Estimates from a network trained on simulations for known or invented materials

When amorphous Zn48Si33W19 oxide is calculated with ML-r2SCAN+rVV10 (remark: a learned potential made the glass), the density is 4.65 g/cm³.